Estimates from a network trained on simulations:

Q: What does ML-r2SCAN+rVV10 give for glassy Ge$_{0.41}$Hf$_{0.39}$Mg$_{0.2}$O$_{1.8}$ (remark: a learned potential made the glass)?
A: The Young's modulus of elasticity is 108 GPa.

Task: estimate the ML-r2SCAN+rVV10 result for amorphous Hf84La8Ni8 oxide (remark: a learned potential made the glass).
Answer: Young's modulus of elasticity 140 GPa

Task: estimate the ML-r2SCAN+rVV10 result for glassy Zr$_{0.28}$Sb$_{0.06}$Se$_{0.66}$ (remark: a learned potential made the glass).
Answer: Young's modulus of elasticity 37.3 GPa

Q: What does ML-DFT-r2SCAN give for melt-quenched amorphous Lu$_{0.36}$Co$_{0.35}$P$_{0.29}$ (remark: a learned potential made the glass; the modulus is about 15% above a fully relaxed glass's)?
A: The Young's modulus of elasticity is 116 GPa.

Task: estimate the ML-r2SCAN+rVV10 result for glassy B$_{0.85}$P$_{0.12}$Sn$_{0.03}$O$_{1.64}$ (remark: a learned potential made the glass).
Answer: Young's modulus of elasticity 35.3 GPa

Q: What does ML-r2SCAN+rVV10 give for glassy Zn$_{0.43}$Sn$_{0.3}$In$_{0.21}$Ga$_{0.06}$O$_{1.435}$ (remark: a learned potential made the glass)?
A: The Young's modulus of elasticity is 111 GPa.

Q: What does ML-r2SCAN+rVV10 give for glassy Sn$_{0.37}$La$_{0.34}$As$_{0.03}$Te$_{0.26}$ (remark: a learned potential made the glass)?
A: The Young's modulus of elasticity is 43.5 GPa.

Q: What does ML-r2SCAN+rVV10 give for glassy Si$_{0.56}$Ga$_{0.21}$In$_{0.13}$Hf$_{0.1}$O$_{1.83}$ (remark: a learned potential made the glass)?
A: The Young's modulus of elasticity is 77 GPa.